Neural-network predictions for known or invented materials

Calculations on the (11-20) surface of VO (P-6m2) with ML-DFT (r2SCAN) yield an E_surf of 1.64 J m-2.